Estimated by a model fitted to DFT

crystal	theory	remark	interface separation energy [J/m2]
Ir2Si(100) [Pnma]/La2O2S(01-11) [P-3m1] stack	ML-estimated r²SCAN+rVV10	this method failed a lab check: work of separation	1.94
TaSb2(10-1) [C2/m]/ScNi2(110) [Fd-3m] stack	ML-estimated r²SCAN+rVV10	-	2.44
ZrSi2(001) [Cmcm]/NdCd(110) [Pm-3m] stack	ML-estimated r²SCAN+rVV10	-	2.21
YSi(010) [Cmcm]/BaMg2As2(10-11) [P-3m1] stack	ML-estimated r²SCAN+rVV10	this method failed a lab check: work of separation	1.18
Fd-3m ZnAl2S4(100) on Fm-3m YN(100)	ML-estimated r²SCAN+rVV10	-	0.79
ZrMo2(100) [Fd-3m]/V3B4(001) [Immm] stack	ML-estimated r²SCAN+rVV10	-	4.61
P63/mmc PdTe(10-10) on Ibam SiS2(010)	ML-estimated r²SCAN+rVV10	this method failed a lab check: work of separation	0.17
HgIn(10-14) [R-3m]/ErMg(100) [Pm-3m] stack	ML-estimated r²SCAN+rVV10	-	2.58
LaZn(110) [Pm-3m]/Ta2N(10-10) [P-31m] stack	ML-estimated r²SCAN+rVV10	-	3.12
Ga(111) [Cmce]/RuAl(111) [Pm-3m] stack	ML-estimated r²SCAN+rVV10	-	4.78
Ga(100) [Cmce]/Yb(100) [Fm-3m] stack	ML-estimated r²SCAN+rVV10	-	2.18
InPO4(011) [Cmcm]/Ge2ON2(110) [Cmc21] stack	ML-estimated r²SCAN+rVV10	-	1.47
Pm-3m Ti3AlN(110) on Pmc21 ScAlN2(110) [wurtzite (10-10)]	ML-estimated r²SCAN+rVV10	this method failed a lab check: work of separation	3.12
Cd(0001) [P63/mmc]/ZrO2(111) [Fm-3m] stack	ML-estimated r²SCAN+rVV10	this method failed a lab check: work of separation	0.52
KAlF4(102) [P4/mbm]/SnSe(100) [Pnma] stack	ML-estimated r²SCAN+rVV10	-	0.2
Zr2InN(0001) [P63/mmc]/SrTl(111) [Pm-3m] stack	ML-estimated r²SCAN+rVV10	-	2.49